These calculated values have been blurred a little, so none is exact.

Going by approximate r2SCAN (Ansatz, on a learned potential's structure, mesh ang: 32), the grain boundary segregation energy per defect for the C-doped Cu Σ3(110) twist GB (interstitial site 1) should be about -0.4 eV.
The value we adopt for the approximate r2SCAN+rVV10 with HSE06 band edges E_c(film) - E_c(substrate) of an orthorhombic BaTiO3(100)/HoNiSb(100) stack (remark: 4f levels left out) is -0.1 eV.
Property: E_c(second layer) - E_c(first layer); system: the InP/In0.875Ga0.125As0.125P0.875 heterojunction, pseudomorphic on GaP0.375Sb0.625(001); approximate HSE06 with spin–orbit coupling value: about -0.07 eV.
For the Y_Hf-C_O associate in ordered Hf0.5Zr0.5O2 (Pc, no. 7, compositionally ordered alloy), the E_bind (energy cost of separating the pair) for C_O^{2+} + Y_Hf^{-} ⇌ (C_O-Y_Hf)^{+} at the approximate PBE0 level of theory is about 0.88 eV.
Approximate DFT-r2SCAN | Zn substituting for Ga or In at the In0.25Ga0.75As/GaAs(001) interface (1.56·10¹⁴ at./cm²) | energy difference ΔE for Ga-site substitution in the first GaAs atomic layer, measured from the main interface site | about 0.03 eV
For migration of the Co interstitial in rhombohedral lanthanum aluminate (R-3c, no. 167, neutral, unpaired electrons: 1), the E_m (3D) expected from approximate DFT-r2SCAN is about 1.85 eV.
